compound, method, remark, estimated Tauc gap [eV]
amorphous Ti84Hf16 oxynitride with 21% N, ML-r²SCAN with HSE06's shift, a learned potential made the glass; this method failed a lab check, 3.33
amorphous Sb12S57Se31, ML-r²SCAN with HSE06's shift, a learned potential made the glass; this method failed a lab check, 1.66
amorphous Si0.68Hf0.19La0.13O1.008N0.618, ML-r²SCAN with HSE06's shift, a learned potential made the glass; this method failed a lab check, 4.47
amorphous 52.4HfO2-22Al2O3-25.6ZrO2 (mol%), ML-r²SCAN with HSE06's shift, a learned potential made the glass; this method failed a lab check, 5.45
amorphous 33.3P2O5-66.7SiO2 (mol%), ML-r²SCAN with HSE06's shift, a learned potential made the glass; this method failed a lab check, 7.63
amorphous 27.4Na2O-54.8SiO2-17.8MgO (mol%), ML-r²SCAN with HSE06's shift, a learned potential made the glass; this method failed a lab check, 5.31
amorphous Hf82Zr13Ti5 oxide, ML-r²SCAN with HSE06's shift, a learned potential made the glass; this method failed a lab check, 4.66
amorphous P44Se56, ML-r²SCAN with HSE06's shift, a learned potential made the glass; this method failed a lab check, 1.74
amorphous Si0.66Y0.34O0.732N0.732, ML-r²SCAN with HSE06's shift, a learned potential made the glass; this method failed a lab check, 4.51
amorphous 52.9WO3-24.3Ta2O5-22.8La2O3 (mol%), ML-r²SCAN with HSE06's shift, a learned potential made the glass; this method failed a lab check, 4.41
amorphous Si0.87Zr0.13O0.286N1.143, ML-r²SCAN with HSE06's shift, a learned potential made the glass; this method failed a lab check, 3.58
amorphous As19Ga24S57, ML-r²SCAN with HSE06's shift, a learned potential made the glass; this method failed a lab check, 2.07
amorphous 61.3Ta2O5-38.7HfO2 (mol%), ML-r²SCAN with HSE06's shift, a learned potential made the glass; this method failed a lab check, 4.72
amorphous 86HfO2-7.5Sc2O3-6.5MgO (mol%), ML-r²SCAN with HSE06's shift, a learned potential made the glass; this method failed a lab check, 5.50
amorphous As23Ge24Te44Ni9, ML-r²SCAN with HSE06's shift, a learned potential made the glass; this method failed a lab check, 0.69
amorphous Fe47Al46Si7 oxynitride with 30% N, ML-r²SCAN with HSE06's shift, a learned potential made the glass; this method failed a lab check, 3.68
amorphous 46SiO2-41MgO-13GeO2 (mol%), ML-r²SCAN with HSE06's shift, a learned potential made the glass; this method failed a lab check, 5.25
amorphous Hf76Zn12Y12 oxide, ML-r²SCAN with HSE06's shift, a learned potential made the glass; this method failed a lab check, 5.35
amorphous P51Te23Se26, ML-r²SCAN with HSE06's shift, a learned potential made the glass; this method failed a lab check, 0.95
amorphous 50HfO2-23GeO2-21WO3-6TiO2 (mol%), ML-r²SCAN with HSE06's shift, a learned potential made the glass; this method failed a lab check, 4.26
amorphous BiO0.409N0.727, ML-r²SCAN with HSE06's shift, a learned potential made the glass; this method failed a lab check, 1.75
amorphous La55Ti29Al11Si5 oxide, ML-r²SCAN with HSE06's shift, a learned potential made the glass; this method failed a lab check, 4.72
amorphous 81SiO2-19CaO (mol%), ML-r²SCAN with HSE06's shift, a learned potential made the glass; this method failed a lab check, 6.87
amorphous 87.6SrO-12.4B2O3 (mol%), ML-r²SCAN with HSE06's shift, a learned potential made the glass; this method failed a lab check, 4.36
amorphous Ba82W18 oxide, ML-r²SCAN with HSE06's shift, a learned potential made the glass; this method failed a lab check, 4.07
amorphous Ge45Te23Se28S4, ML-r²SCAN with HSE06's shift, a learned potential made the glass; this method failed a lab check, 0.67
amorphous 77SiO2-7Al2O3-9.6ZrO2-6.4MgO (mol%), ML-r²SCAN with HSE06's shift, a learned potential made the glass; this method failed a lab check, 5.95
amorphous Ta56Y29Se15 oxide, ML-r²SCAN with HSE06's shift, a learned potential made the glass; this method failed a lab check, 4.68
amorphous 77.3ZrO2-22.7Nb2O5 (mol%), ML-r²SCAN with HSE06's shift, a learned potential made the glass; this method failed a lab check, 4.36
amorphous Si0.57Ba0.35Al0.08O1.211N0.266, ML-r²SCAN with HSE06's shift, a learned potential made the glass; this method failed a lab check, 5.06
amorphous Si0.77Ga0.23O0.58N0.87, ML-r²SCAN with HSE06's shift, a learned potential made the glass; this method failed a lab check, 4.35
amorphous Hf83Pb12Zr5 oxide, ML-r²SCAN with HSE06's shift, a learned potential made the glass; this method failed a lab check, 4.47